Zr3Rh2Ga6 in Pmmn, (100) surface by ML-r2SCAN -> E_surf 1.7 J m⁻²
tetragonal ZnSiAs2(110) with a monoclinic BaTi2O5(10-1) overlayer by ML-r²SCAN+rVV10 (remark: this method failed a lab check) -> W_sep 1.1 J m⁻²
Ba2La2O5 in Ima2, V_Ba migration, ion charge: 2, path: the easiest by ML-HSE06 on a learned potential's paths -> diffusion barrier 1.2 eV
SrAl2S4 in Fddd, point defect C_S by ML-r²SCAN with HSE06 band edges (remark: further charges may be stable) -> (0/1-) defect level above the top of the valence band 2.2 eV